ML estimates for real and hypothetical materials

| Formula | Symmetry | Case | Functional | ΔE_f [eV] |
|---|---|---|---|---|
| MnScP | P6̄2m | neutral Mn vacancy (VMn), Mn-rich | ML-r2SCAN meta-GGA | 1.0 |
| CrC | P213 | neutral C vacancy, C-rich | ML-r2SCAN meta-GGA | 0.3 |
| bilayer calcium ruthenate (Ca₃Ru₂O₇) | I4/mmm | neutral O vacancy (VO), O-rich | ML-r2SCAN meta-GGA | 3.6 |
| MgLa₂Se₂F₄ | C2/m | neutral F vacancy (VF), F-rich | ML-r2SCAN meta-GGA | 6.5 |
| Nb₅ScC₆ | C2/m | neutral C vacancy (VC), C-rich | ML-r2SCAN meta-GGA | 0.2 |
| Ni₄ZnAl₆Y | Amm2 | neutral Al vacancy (VAl), Al-rich | ML-r2SCAN meta-GGA | 2.3 |
| CaNaTe₂ | P1̄ | neutral Te vacancy (VTe), Te-rich | ML-r2SCAN+rVV10 | 0.6 |
| V₂O₁₁S₃ | P2₁/c | neutral S vacancy (Vac_S), S-rich | ML-r2SCAN meta-GGA | 3.3 |
| Sn₂MgScBa | I4̄m2 | neutral Sc vacancy (VSc), Sc-rich | ML-r2SCAN meta-GGA | 1.7 |
| silver bismuth selenide (AgBiSe₂) | C2/c | neutral Se vacancy (VSe), Se-rich | ML-r2SCAN+rVV10 | 1.6 |
| NaAlZn₂SiHg₂Se₈ | I4̄2m | neutral Na vacancy (VNa), Na-rich | ML-r2SCAN meta-GGA | 2.8 |
| Ga₂Mg₂KP₃O₁₃ | P2₁/c | neutral Ga vacancy (VGa), Ga-rich | ML-r2SCAN meta-GGA | 9.7 |
| LaIn7Se20 | Cm | neutral Se vacancy, Se-rich | ML-r2SCAN+rVV10 | 0.4 |
| MgZn₄Te₅ | P3m1 | neutral Mg vacancy (VMg), Mg-rich | ML-r2SCAN+rVV10 | 3.5 |
| SrHo3Sb5Te13 | R-3m | neutral Ho vacancy, Ho-rich | ML-r2SCAN meta-GGA | 5.5 |
| TiNb₂ | P4₂/mnm | neutral Nb vacancy (VNb), Nb-rich | ML-r2SCAN meta-GGA | 2.7 |
| ZrCu2Si2 | P3m1 | neutral Zr vacancy, Zr-rich | ML-r2SCAN meta-GGA | 3.2 |
| Fe2Ga3Al5 | P4/mmm | neutral Ga vacancy, Ga-rich | ML-r2SCAN meta-GGA | 0.2 |
| Cs2GaAlSe4 | C2/c | neutral Cs vacancy, Cs-rich | ML-r2SCAN meta-GGA | 3.9 |
| Ta₃GaN₄ | Pm3̄m | neutral N vacancy (VN), N-rich | ML-r2SCAN meta-GGA | -0.2 |
| BiLaS₃ | Pnma | neutral S vacancy (VS), S-rich | ML-r2SCAN+rVV10 | 2.3 |
| SrAu2F8 | P21/c | neutral F vacancy, F-rich | ML-r2SCAN meta-GGA | 2.7 |
| Ga₃ZnAs₂Te₂ | P4̄m2 | neutral Te vacancy (VTe), Te-rich | ML-r2SCAN+rVV10 | 2.5 |
| BeCu₂SiTe₄ | Pc | neutral Si vacancy (VSi), Si-rich | ML-r2SCAN+rVV10 | 1.8 |